Approximate values from a learned model for known or invented materials

Calculations on BaCdFe2TeO9 (space group P1, No. 1) with ML-r2SCAN meta-GGA yield a Curie Weiss temperature of -341 K.